Calculated results with some random noise added

{"compound": "bulk 2H-MoS2", "system": "C substituting for S paired with F on the S sublattice at nearest-neighbour distance", "method": "approximate HSE06", "pair binding energy at total charge -2 [eV]": 1.12}
{"compound": "wurtzite GaN", "system": "Li occupying one Ga site next to C at a site normally held by Ga", "method": "approximate HSE06", "binding energy (positive if they attract) (C_Ga(+1) + Li_Ga(-1) → C_Ga–Li_Ga(0)) [eV]": 1.57}
{"compound": "HfZrO4", "space_group": "Pc", "system": "complex of substitutional Al on the Zr sublattice and a La atom occupying a Zr site, an ordered alloy", "method": "approximate HSE06", "binding energy when E_F lies at the conduction band's bottom [eV]": 0.26}
{"compound": "Pt", "space_group": "Fm-3m", "system": "N_int, fcc", "method": "approximate r2SCAN", "activation energy for migration (in all three dimensions) [eV]": 1.71}
{"compound": "SiC", "system": "interstitially diffusing Ar carrying total charge 0, 4H", "method": "approximate r2SCAN", "remark": "At the highest saddle the closed shell isn't the lowest electronic state", "energy barrier for diffusion (excluding formation) (within the (0 0 1) plane) [eV]": 2.44}
{"compound": "α-quartz SiO2", "space_group": "P3221", "system": "F_O substitution paired with Hf replacing a Si atom", "method": "approximate HSE06", "thermodynamic +1/-1 level above the valence band [eV]": 5.15}
{"compound": "diamond cubic Si", "space_group": "Fd-3m", "system": "vacancy on the silicon site beside tellurium in place of one silicon atom", "method": "approximate HSE06", "neutral complex dissociation energy [eV]": 2.94}
{"compound": "α-Al2O3", "system": "Al vacancy", "method": "approximate HSE06", "remark": "v_Al can rearrange into a lower defect", "E_C − ε(0/-1) [eV]": 6.56}
{"compound": "monoclinic HfO2", "system": "F interstitial directly beside S substituting for O", "method": "approximate HSE06", "remark": "S_O–F_i(+3) can rearrange into a lower defect; S_O–F_i can rearrange into a lower defect; the host may rearrange around S_O–F_i(+3)", "transition level above valence band (+3/+2) [eV]": 1.37}
{"compound": "β-Si3N4", "space_group": "P63/m", "system": "Hf substituting for Si next to Si replacing a N atom", "method": "approximate HSE06", "remark": "some electrons of Hf_Si–Si_N(-3) may be the host's own", "transition level above valence band (-2/-3) [eV]": 4.68}
{"compound": "monoclinic ZrO2", "space_group": "P21/c", "system": "N substituting for O paired with the F interstitial at nearest-neighbour distance", "method": "approximate HSE06", "remark": "N_O–F_i(+6) can rearrange into a lower defect; the host may rearrange around N_O–F_i(+6); N_O–F_i(+6) may not be converged; N_O–F_i(+4) can rearrange into a lower defect; the host may rearrange around N_O–F_i(+4); N_O–F_i can rearrange into a lower defect", "thermodynamic +6/+4 level above the valence band [eV]": 0.3}
{"compound": "rhombohedral YOF", "system": "diffusing Br interstitials with charge +1", "method": "approximate r2SCAN", "activation energy for migration (in all three dimensions) [eV]": 2.1}